Rough figures, taken from calculations and perturbed at random

We ran approximate HSE06 on Al on Sc's site next to Mg on Sc's site in cubic Sc2O3 (remark: the host may rearrange around Al_Sc–Mg_Sc(+1); the host may rearrange around Al_Sc–Mg_Sc(+2)) and found that its ε(+2/+1) − E_V is 0.21 eV. When Te substituting Si and migrating via a Si vacancy [0] in SiC (F-43m) (3C) is calculated with approximate r2SCAN (remark: r2SCAN's barrier changed by +0.47 eV from the smaller supercell to the larger, so it may not be converged in the cell's size; The program warned of excitonic_instability at the lowest form or on the highest hop, so an electronic state may not be the lowest; At the highest saddle the closed shell isn't the lowest electronic state), the migration barrier (in all three dimensions) is 5.42 eV. We ran approximate HSE06 on the nearest-neighbour pair of substitutional N on the O site and the O vacancy in zircon, ZrSiO4 (remark: N_O–v_O(+1) has rearranged away from the named sites) and found that its binding energy evaluated at mid-gap is 1.32 eV. We ran approximate HSE06 on the Fe_Ga-V_Ga complex in wurtzite GaN and found that its -1/-2 ionization level above the VBM is 1.97 eV. We ran approximate HSE06 on the Ga_As-Ga_As pair in zinc-blende GaAs and found that its transition level above valence band (+1/0) is 0.53 eV. When Ga on the Al sublattice immediately neighbouring a vacant Al site in wurtzite AlN (P63mc) is calculated with approximate HSE06 (remark: Ga_Al–v_Al can rearrange into a lower defect; v_Al can rearrange into a lower defect), the reaction energy gain for Ga_Al(0) + v_Al(-3) → Ga_Al–v_Al(-3) is -0.31 eV. We ran approximate HSE06 on the Al_Ge-Si_Ge complex in alpha-quartz GeO2 and found that its binding energy (positive if they attract) (Fermi level at the conduction band's bottom) is -0.16 eV. When one O atom in place of a host N atom next to the N_B substitutional defect in bulk hexagonal BN is calculated with approximate HSE06 (remark: the host may rearrange around N_B(-1)), the charge-conserving binding energy for N_B(-1) + O_N(0) → N_B–O_N(-1) is 4.69 eV. When nitrogen at a phosphorus site next to an extra, interstitial hydrogen atom in zinc-blende GaP is calculated with approximate HSE06, the 0/-1 ionization level above the VBM is 1.45 eV. When As on Si's site next to Zr on Si's site in α-quartz SiO2 is calculated with approximate HSE06 (remark: the host may rearrange around As_Si–Zr_Si(-1)), the binding energy (positive if they attract) (Fermi level at the conduction band's bottom) is 0.91 eV. We ran approximate HSE06 on a single Si atom replacing Hf next to the C_O substitutional defect in monoclinic HfO2 (P21/c) (remark: C_O–Si_Hf(+6) has rearranged away from the named sites; C_O–Si_Hf(+6) may not be converged; the host may rearrange around C_O(+6); C_O(+6) may not be converged) and found that its binding energy (positive if they attract) (C_O(+6) + Si_Hf(0) → C_O–Si_Hf(+6)) is 2.78 eV. When the interstitial B atom, q = +3 in ZnS (F-43m) (zinc-blende) is calculated with approximate HSE06, the hopping barrier for long-range diffusion (in all three dimensions) is 1.13 eV. We ran approximate HSE06 on the N_Se-Ta_W complex in 2H-WSe2 and found that its ε(-1/-2) referenced to the valence band edge is 1.03 eV. We ran approximate HSE06 on C on N's site next to a vacancy of O in orthorhombic Si2N2O and found that its transition level above valence band (+2/+1) is 0.32 eV. We ran approximate HSE06 on C on O's site next to Zn on Al's site in alpha-Al2O3 (R-3c) and found that its fixed-charge binding energy for C_O(+3) + Zn_Al(-1) → C_O–Zn_Al(+2) is 2.32 eV. When a complex of Cl on the O site and a H atom at an interstitial site in cuprite Cu2O is calculated with approximate HSE06, the fixed-charge binding energy (q = 0) is 2.05 eV.